Learned estimates of DFT results

With ML-HSE06 + SOC, we obtain for the Al$_x$Ga$_{1-x}$As (x = 0.9375)–Al$_{0.875}$Ga$_{0.125}$As$_{0.25}$Sb$_{0.75}$ heterointerface on a (001) InP substrate (remark: this method failed a lab check) an E$_c$(Al$_{0.875}$Ga$_{0.125}$As$_{0.25}$Sb$_{0.75}$) - E$_c$(Al$_{0.9375}$Ga$_{0.0625}$As) of 0.3 eV.

With ML-HSE06 + SOC, we obtain for In0.4375Al0.5625As/AlP0.4375Sb0.5625 on InP(001) (remark: this method failed a lab check) an E$_c$(AlP$_{0.4375}$Sb$_{0.5625}$) - E$_c$(In$_{0.4375}$Al$_{0.5625}$As) of 0.1 eV.

With ML-HSE06 + SOC, we obtain for the Al$_x$Ga$_{1-x}$Sb (x = 0.8125)–GaSb heterointerface on a (001) In$_{0.25}$Ga$_{0.75}$Sb substrate (remark: this method failed a lab check) an E$_c$(GaSb) - E$_c$(Al$_{0.8125}$Ga$_{0.1875}$Sb) of -0.6 eV.

With ML-HSE06 + SOC, we obtain for the Hg$_{0.5}$Zn$_{0.0625}$Mg$_{0.4375}$S$_{0.4375}$Te$_{0.5625}$–GaP$_{1-x}$Sb$_x$ (x = 0.9375) heterointerface on a (110) InAs substrate (remark: this method failed a lab check) an E$_c$(GaP$_{0.0625}$Sb$_{0.9375}$) - E$_c$(Hg$_{0.5}$Zn$_{0.0625}$Mg$_{0.4375}$S$_{0.4375}$Te$_{0.5625}$) of 0.4 eV.

Calculations on the In$_x$Ga$_{1-x}$As (x = 0.3125)–AlAs$_{1-x}$P$_x$ (x = 0.3125) heterointerface on a (001) In$_{0.0625}$Ga$_{0.9375}$As substrate with ML-HSE06 + SOC (remark: this method failed a lab check) yield an E$_c$(AlAs$_{0.6875}$P$_{0.3125}$) - E$_c$(In$_{0.3125}$Ga$_{0.6875}$As) of 0.3 eV.

Calculations on the GaAs–In$_{0.375}$Al$_{0.25}$Ga$_{0.375}$P heterointerface on a (110) Ge substrate with ML-HSE06 + SOC (remark: this method failed a lab check) yield an E$_c$(In$_{0.375}$Al$_{0.25}$Ga$_{0.375}$P) - E$_c$(GaAs) of 0.3 eV.

With ML-HSE06 + SOC, we obtain for the AlAs$_{1-x}$P$_x$ (x = 0.1875)–AlAs$_{1-x}$P$_x$ (x = 0.5) heterointerface on a (001) GaAs substrate (remark: this method failed a lab check) an E$_c$(AlAs$_{0.5}$P$_{0.5}$) - E$_c$(AlAs$_{0.8125}$P$_{0.1875}$) of -0.2 eV.

With ML-HSE06 + SOC, we obtain for the Si$_{1-x}$Ge$_x$ (x = 0.5)–Si$_{1-x}$Ge$_x$ (x = 0.40625) heterointerface on a (110) Si$_{0.65625}$Ge$_{0.34375}$ substrate (remark: this method failed a lab check) an E$_c$(Si$_{0.59375}$Ge$_{0.40625}$) - E$_c$(Si$_{0.5}$Ge$_{0.5}$) of 0.0 eV.

Calculations on the In$_x$Ga$_{1-x}$P (x = 0.6875)–In$_{0.0625}$Ga$_{0.9375}$As$_{0.1875}$P$_{0.8125}$ heterointerface on a (001) Al$_{0.5625}$Ga$_{0.4375}$P substrate with ML-HSE06 + SOC (remark: this method failed a lab check) yield an E$_c$(In$_{0.0625}$Ga$_{0.9375}$As$_{0.1875}$P$_{0.8125}$) - E$_c$(In$_{0.6875}$Ga$_{0.3125}$P) of 0.3 eV.

With ML-HSE06 + SOC, we obtain for the Mg$_x$Zn$_{1-x}$O (x = 0.1875)–In$_x$Al$_{1-x}$N (x = 0.1875) heterointerface on a (0001) ZnO substrate (remark: this method failed a lab check) an E$_c$(In$_{0.1875}$Al$_{0.8125}$N) - E$_c$(Mg$_{0.1875}$Zn$_{0.8125}$O) of 0.5 eV.

With ML-HSE06 + SOC, we obtain for the MgS–In$_{0.25}$Al$_{0.75}$As$_{0.3125}$P$_{0.6875}$ heterointerface on a (001) GaP$_{0.6875}$Sb$_{0.3125}$ substrate (remark: this method failed a lab check) an E$_c$(In$_{0.25}$Al$_{0.75}$As$_{0.3125}$P$_{0.6875}$) - E$_c$(MgS) of -0.4 eV.

With ML-HSE06 + SOC, we obtain for the In$_x$Al$_{1-x}$P (x = 0.8125)–GaAs$_{1-x}$Sb$_x$ (x = 0.1875) heterointerface on a (001) AlAs substrate (remark: this method failed a lab check) an E$_c$(GaAs$_{0.8125}$Sb$_{0.1875}$) - E$_c$(In$_{0.8125}$Al$_{0.1875}$P) of -0.1 eV.

Calculations on In0.875Ga0.125As/In0.5625Al0.3125Ga0.125P on InP(001) with ML-HSE06 + SOC (remark: this method failed a lab check) yield an E$_c$(In$_{0.5625}$Al$_{0.3125}$Ga$_{0.125}$P) - E$_c$(In$_{0.875}$Ga$_{0.125}$As) of 0.9 eV.

Calculations on the GaAs–AlAs$_{1-x}$Sb$_x$ (x = 0.5) heterointerface on a (001) InP substrate with ML-HSE06 + SOC (remark: this method failed a lab check) yield an E$_c$(AlAs$_{0.5}$Sb$_{0.5}$) - E$_c$(GaAs) of 0.6 eV.

With ML-HSE06 + SOC, we obtain for the CdSe–In$_{0.3125}$Ga$_{0.6875}$As$_{0.0625}$Sb$_{0.9375}$ heterointerface on a (001) InAs substrate (remark: this method failed a lab check) an E$_c$(In$_{0.3125}$Ga$_{0.6875}$As$_{0.0625}$Sb$_{0.9375}$) - E$_c$(CdSe) of 0.5 eV.

With ML-HSE06 + SOC, we obtain for the MgS$_{0.4375}$Se$_{0.4375}$Te$_{0.125}$–In$_x$Al$_{1-x}$As (x = 0.25) heterointerface on a (001) InP substrate (remark: this method failed a lab check) an E$_c$(In$_{0.25}$Al$_{0.75}$As) - E$_c$(MgS$_{0.4375}$Se$_{0.4375}$Te$_{0.125}$) of -0.1 eV.

With ML-HSE06 + SOC, we obtain for the AlAs$_{1-x}$P$_x$ (x = 0.3125)–In$_x$Al$_{1-x}$P (x = 0.3125) heterointerface on a (001) InAs$_{0.625}$P$_{0.375}$ substrate (remark: this method failed a lab check) an E$_c$(In$_{0.3125}$Al$_{0.6875}$P) - E$_c$(AlAs$_{0.6875}$P$_{0.3125}$) of 0.0 eV.

Calculations on the Si$_{1-x}$Ge$_x$ (x = 0.90625)–Si$_{1-x}$Ge$_x$ (x = 0.53125) heterointerface on a (110) Si$_{0.5}$Ge$_{0.5}$ substrate with ML-HSE06 + SOC (remark: this method failed a lab check) yield an E$_c$(Si$_{0.46875}$Ge$_{0.53125}$) - E$_c$(Si$_{0.09375}$Ge$_{0.90625}$) of -0.1 eV.

With ML-HSE06 + SOC, we obtain for the Al$_x$Ga$_{1-x}$As (x = 0.5)–In$_{0.125}$Al$_{0.875}$N$_{0.75}$As$_{0.25}$ heterointerface on a (110) Ge substrate (remark: this method failed a lab check) an E$_c$(In$_{0.125}$Al$_{0.875}$N$_{0.75}$As$_{0.25}$) - E$_c$(Al$_{0.5}$Ga$_{0.5}$As) of 0.0 eV.

Calculations on the In$_x$Ga$_{1-x}$As (x = 0.3125)–InAs$_{1-x}$P$_x$ (x = 0.5) heterointerface on a (001) GaAs substrate with ML-HSE06 + SOC (remark: this method failed a lab check) yield an E$_c$(InAs$_{0.5}$P$_{0.5}$) - E$_c$(In$_{0.3125}$Ga$_{0.6875}$As) of -0.1 eV.

With ML-HSE06 + SOC, we obtain for the In$_{0.9375}$Ga$_{0.0625}$As$_{0.5625}$Sb$_{0.4375}$–In$_{0.25}$Al$_{0.375}$Ga$_{0.375}$Sb heterointerface on a (110) GaSb substrate (remark: this method failed a lab check) an E$_c$(In$_{0.25}$Al$_{0.375}$Ga$_{0.375}$Sb) - E$_c$(In$_{0.9375}$Ga$_{0.0625}$As$_{0.5625}$Sb$_{0.4375}$) of 0.9 eV.

With ML-HSE06 + SOC, we obtain for the AlN–In$_{0.0625}$Al$_{0.1875}$Ga$_{0.75}$N heterointerface on a (0001) GaN substrate (remark: this method failed a lab check) an E$_c$(In$_{0.0625}$Al$_{0.1875}$Ga$_{0.75}$N) - E$_c$(AlN) of -1.4 eV.

Calculations on the Si$_{1-x}$Ge$_x$ (x = 0.625)–Si$_{1-x}$Ge$_x$ (x = 0.65625) heterointerface on a (001) Si$_{0.5}$Ge$_{0.5}$ substrate with ML-HSE06 + SOC (remark: this method failed a lab check) yield an E$_c$(Si$_{0.34375}$Ge$_{0.65625}$) - E$_c$(Si$_{0.375}$Ge$_{0.625}$) of 0.0 eV.

With ML-HSE06 + SOC, we obtain for Al0.0625Ga0.9375As0.3125P0.6875/AlP on ZnSe(001) (remark: this method failed a lab check) an E$_c$(AlP) - E$_c$(Al$_{0.0625}$Ga$_{0.9375}$As$_{0.3125}$P$_{0.6875}$) of -0.5 eV.